Estimated by a model fitted to DFT

Within ML-estimated HSE06, vacancy-mediated tantalum diffusion on the titanium sublattice in anatase titanium dioxide [I4_1/amd, no. 141] (q = -3) is found to have a migration barrier of 3.03 eV.
Vacancy-mediated strontium diffusion on the gallium sublattice in zinc-blende gallium arsenide [F-43m, no. 216] (q = -4) was studied in ML-predicted r2SCAN, where its migration barrier equals 2.31 eV.
Within surrogate HSE06, diffusion of interstitial iron in zinc-blende ZnTe [F-43m, no. 216] (q = +1) is found to have a migration barrier of 0.41 eV.
The S_O–Fe_i pair in wurtzite zinc oxide was studied in ML-HSE06, where its binding energy for Fermi level at the valence band maximum (positive means attraction) equals -0.02 eV.